These calculated values have been blurred a little, so none is exact.

[approximate HSE06] The transition level above valence band (0/-1) for the complex formed by a vacancy on the Ga sublattice and Mg on the Ga site in gallium nitride (remark: the host may rearrange around Mg_Ga–v_Ga(0); Mg_Ga–v_Ga can rearrange into a lower defect) is 1.11 eV.
The approximate r2SCAN prediction for the transition level above valence band (0/-2) of the complex formed by a vacancy on the Zn sublattice and a vacancy on the Se sublattice in zinc selenide is about 1.7 eV.
If you need the hole barrier from the first layer into the second for the Mg₀.₈₇₅Hg₀.₁₂₅S/Sn₀.₀₃₁₂₅Ge₀.₉₆₈₇₅ heterojunction (substrate: Ge(110)), approximate HSE06 + spin-orbit coupling gives about -2.74 eV.
Estimated segregation energy (from the interior of Al0.25Ga0.75As) for F_i at the Al₀.₂₅Ga₀.₇₅As/GaAs(001) heterointerface (0.78×10¹⁴ per cm²) (approximate r2SCAN): about -0.02 eV.
For the transition level above valence band (+3/+1) for the complex formed by a vacancy on the O sublattice and F on the O site in tetragonal germanium dioxide, the approximate r2SCAN value is about 0.87 eV.
